Estimated by a model fitted to DFT

Task: estimate the ML-estimated HSE06 result for the C interstitial with interstitial F as its nearest neighbour in zinc-blende GaAs (remark: shallow levels aren't counted).
Answer: distance of the 0/-1 level below the conduction band 0.72 eV

Q: What does estimated HSE06 give for Sn on the La sublattice immediately neighbouring N occupying one O site in rhombohedral LaAlO3 [R-3c] (remark: shallow levels aren't counted)?
A: The ε(+1/0) measured down from the conduction band edge is 3.67 eV.

Q: What does ML-predicted HSE06 give for the Te-on-Ge substitution next to substitutional Bi on the Ge site in diamond-cubic Ge [Fd-3m]?
A: The binding energy for Bi_Ge(+1) + Te_Ge(+2) → Bi_Ge–Te_Ge(+3) is -0.69 eV.

Q: What does ML-estimated HSE06 give for the 1NN complex of In on the Si sublattice with an interstitial H atom in 3C-SiC?
A: The Fermi-level-dependent binding energy at the conduction band's bottom is 0.22 eV.

Q: What does ML-HSE06 give for the Mn_In-S_P pair in zinc-blende InP (remark: shallow levels aren't counted)?
A: The ε(+1/0) − E_V is 0.14 eV.

Task: estimate the surrogate HSE06 result for Ga on Zr's site next to Na on Zr's site in monoclinic ZrO2.
Answer: pair binding energy at total charge 0 1.25 eV

Task: estimate the ML-predicted HSE06 result for a Mn interstitial beside a Ca atom occupying a Ga site in monoclinic Ga2O3 (remark: shallow levels aren't counted).
Answer: transition level above valence band (+1/0) 3.05 eV

Task: estimate the estimated HSE06 result for the Mg_Ga-V_Ga pair in wurtzite GaN.
Answer: binding energy in the neutral charge state 1.15 eV

Task: estimate the surrogate HSE06 result for Al on Y's site next to Ga on Y's site in cubic Y2O3.
Answer: binding energy of the pair in charge state 0 0.45 eV

Q: What does surrogate HSE06 give for substitutional Ca on the Si sublattice next to substitutional Ga on the Si sublattice in β-Si3N4 (remark: shallow levels aren't counted)?
A: The ε(+1/0) referenced to the valence band edge is 0.28 eV.

Q: What does estimated HSE06 give for Be occupying one Al site and the Co_i defect side by side in wurtzite AlN?
A: The charge-conserving binding energy for Be_Al(-1) + Co_i(+1) → Be_Al–Co_i(0) is 1.25 eV.

Task: estimate the surrogate r²SCAN result for Pt-vacancy-assisted migration of Pt-site vanadium in fcc Pt [No. 225].
Answer: migration barrier 1.2 eV

Task: estimate the ML-estimated r2SCAN result for the -2 state of Ta_Al–V_Al pair in Al2O3 (corundum).
Answer: migration enthalpy 2.66 eV

Task: estimate the estimated HSE06 result for K on Hf's site next to interstitial Li in monoclinic HfO2.
Answer: binding energy of the 0 complex 0.65 eV

Task: estimate the ML-HSE06 result for a nearest-neighbor pair of interstitial Zn and Br replacing an O atom in zincite (ZnO).
Answer: pair binding energy for a Fermi level at the valence band's top -0.97 eV

Task: estimate the ML-estimated HSE06 result for a Zn_Mo substitution next to the molybdenum vacancy in 2H-MoS2 [P63/mmc] (remark: shallow levels aren't counted).
Answer: 0/-1 level, VBM-referenced 0.24 eV